ML-r2SCAN gives Ca1 In2 Pt5 (I4/mmm, no. 139) a V/N of 17.5 Å^3/atom.
ML-r2SCAN gives Ba1 H9 Mn1 (P6₃/mmc, no. 194) a hole effective mass along the c axis of 2.90 m_0.
ML-r2SCAN predicts that Cu2 O3 Ra1 (C222₁, no. 20) has a V/N of 15.1 Å^3/atom.
ML-r2SCAN+rVV10 predicts that As5 Re1 Sn4 (I4/mmm, no. 139) has a Poisson's ratio ν of 0.257.
ML-r2SCAN and r2SCAN+rVV10 gives As2 Ca1 Mg1 Sr1 (Cmc2₁, no. 36) an optical refractive index of 2.78.
ML-r2SCAN predicts that Ba7Ni3Ge6C4 (P-43m) has an imaginary part of the dielectric constant due to interband transitions at 1.25 eV of 12.3.
ML-r2SCAN predicts that neutral Vac_Ba in Ba3 O6 Rh1 Sc1 (R3̄c, no. 167) (at the Ba-rich extreme) has an unrelaxed defect formation energy of 7.9 eV.
ML-r2SCAN+U predicts that La3 Mo1 O7 (P2₁2₁2₁, no. 19) has a hole DOS effective mass of 8.2 m_0.
ML-r2SCAN predicts that Re2 S6 Sn1 (P3̄1m, no. 162) has a total magnetic moment per atom of 0.000 μ_B/atom.
ML-r2SCAN+rVV10 with HSE06 band edges gives an YScO₃ (001)/KNdS₂ (101̄4) heterostructure (remark: 4f levels left out) a conduction-band edge of YScO₃ above that of KNdS₂ of 2.39 eV.
ML-r2SCAN predicts that Mg2Ti3VS8 (Cm) has a maximum ρλ over the transport axes of 345 ×10⁻¹⁶ Ω m².
ML-r2SCAN+rVV10 shifted to the HSE06 gap gives H1 S2 Sc1 (Pc, no. 7) a static electronic birefringence of 0.133.